A fitted model's guesses for possibly hypothetical materials (not calculations).

CsCoNb2S6 (P-62m)
functional: ML-r²SCAN+rVV10
Young's modulus: 46.7 GPa